Estimated by a model fitted to DFT

compound, symmetry, system, theory, result
wurtzite ZnO, P63mc, Lu on Zn's site next to interstitial N, ML-estimated HSE06, binding energy (positive if they attract) (Fermi level at the conduction band's bottom) 1.11 eV
wurtzite GaN, -, selenium on the nitrogen site complexed with tungsten on the gallium site, ML-HSE06, binding energy (positive if they attract) (between neutral defects) 0.51 eV
baddeleyite (ZrO2), -, molybdenum on the zirconium site complexed with a cobalt interstitial, ML-predicted HSE06, binding energy (positive if they attract) (Mo_Zr(0) + Co_i(0) → Mo_Zr–Co_i(0)) 0.43 eV
4H-SiC, -, nitrogen on the silicon site complexed with a hydrogen interstitial, surrogate HSE06, binding energy (positive if they attract) (N_Si(+1) + H_i(+1) → N_Si–H_i(+2)) 0.91 eV